Values estimated by a neural network for materials that may not exist (not first-principles results).

[ML-HSE06+SOC] MgS0.6875Se0.1875Te0.125/AlAs0.625Sb0.375 on InP(001) (remark: this method failed a lab check): CBO (AlAs0.625Sb0.375 − MgS0.6875Se0.1875Te0.125) = -0.04 eV
[ML-r2SCAN] Ca2Ir4GaP3 (P-4m2), neutral P-site vacancy, P-rich: defect formation energy = 2.52 eV